Estimated by a model fitted to DFT

We ran ML-predicted r2SCAN+rVV10 on cubic ZnAl$_{2}$O$_{4}$ (111) on a monoclinic Ta$_{2}$O$_{5}$ (110) substrate and found that its interfacial work of separation is 2 J/m².
We ran ML-predicted r2SCAN+rVV10 on cubic Pd$_{13}$Te$_{3}$ (100) on a rhombohedral Ca$_{2}$AsI (10$\bar{1}$4) substrate (remark: this method failed a lab check: work of separation) and found that its interfacial work of separation is 1.6 J/m².